Estimates from a network trained on simulations for real and hypothetical materials

Al4V6Zn3Ga3As6S15 (Cm)
functional: ML-r²SCAN
shear modulus: 36 GPa